* Si–La–Al–O glass (19.8 at.% Si, 9.7 at.% La, 6.5 at.% Al and 64 at.% O): ML-r²SCAN (remark: a learned potential made the glass) ε(0) 9.6
* P21/c Mg3P2O8(011) on C2/m AlNbO4(110): ML-r2SCAN+rVV10 with HSE06 band edges valence band discontinuity ΔE_v (positive if higher in Mg₃P₂O₈) -0.34 eV
* trigonal Hf₃AlSi₂As₂C₃ (P3m1): ML-r²SCAN predicted bandgap 0.00 eV
* Cmc21 HfGeTe4(010) on Ima2 Ba2In2O5(100): ML-r2SCAN+rVV10 (remark: this method failed a lab check) ideal work of separation (W_sep) 1.02 J m-2
* RhInGa2 (P42/mnm), (100) surface: ML-r2SCAN+rVV10 E_vac − E_F 4.28 eV
* RbB3O5 (Cc): ML-r²SCAN ε_∞ (r2SCAN) 2.39
* Re(0001) on Li2O(111) (antifluorite structure): ML-r2SCAN+rVV10 with HSE06 band edges barrier height Φ_Bn 5.10 eV
* F-43m CdTe(110) on I4/mcm BaTe2(101): ML-r2SCAN+rVV10 with HSE06 band edges valence band discontinuity ΔE_v (positive if higher in CdTe) -0.45 eV
* amorphous Fe61La17Ba12Lu10 oxide: ML-r²SCAN (remark: a learned potential made the glass) ε(0) 15.9
* trigonal LaAu₅S₄ (P31c): ML-HSE06 with spin-orbit coupling predicted bandgap 2.04 eV
* CuPt5S8 (F-43m): ML-r²SCAN bulk modulus 120 GPa
* MgNiP (Pnma), Ni and Mg on each other's sites, charge: 0: ML-r²SCAN close anti-site pair energy 2.01 eV